cubic CdS (100)/AlGaN2 (100) [wurtzite (11-20)] heterojunction
functional: ML-r2SCAN+rVV10 with HSE06 band edges
valence offset (film less substrate): 0.10 eV

Pm-3m SrTiO3(100) on I-42m Cu2HgSiTe4(110)
functional: ML-r2SCAN+rVV10 with HSE06 band edges
valence offset (film less substrate): -2.21 eV

Cs2GeF6 (110)/Te2SO7 (010) heterojunction
functional: ML-r2SCAN+rVV10 with HSE06 band edges
valence offset (film less substrate): -0.69 eV

R-3m RbLuO2(10-11) on Pm-3m BaSnO3(100)
functional: ML-r2SCAN+rVV10 with HSE06 band edges
valence offset (film less substrate): 0.10 eV

F-43m CdTe(100) on P42/nmc HfO2(001)
functional: ML-r2SCAN+rVV10 with HSE06 band edges
valence offset (film less substrate): 3.91 eV

I-42d ZnSiAs2(110) on Fm-3m ZrO2(111)
functional: ML-r2SCAN+rVV10 with HSE06 band edges
valence offset (film less substrate): 3.34 eV

P-42m AgIn5Se8(001) on Pnma CaZrO3(001)
functional: ML-r2SCAN+rVV10 with HSE06 band edges
valence offset (film less substrate): 1.22 eV

AgGaTe2 (103)/AlP (110) heterojunction
functional: ML-r2SCAN+rVV10 with HSE06 band edges
valence offset (film less substrate): 0.99 eV

cubic ZrO2 (111)/Ba4Sb2O (001) heterojunction
functional: ML-r2SCAN+rVV10 with HSE06 band edges
valence offset (film less substrate): -3.98 eV

Ba2TiSi2O8 (100)/GaAs (111)B heterojunction
functional: ML-r2SCAN+rVV10 with HSE06 band edges
valence offset (film less substrate): -4.10 eV

HfS3 (001)/HoVO4 (010) [P21/c] heterojunction
functional: ML-r2SCAN+rVV10 with HSE06 band edges
remark: 4f levels left out
valence offset (film less substrate): 1.90 eV

XeF2 (101)/AgScSe2 (10-10) heterojunction, coincidence cell 3
functional: ML-r2SCAN+rVV10 with HSE06 band edges
valence offset (film less substrate): -2.43 eV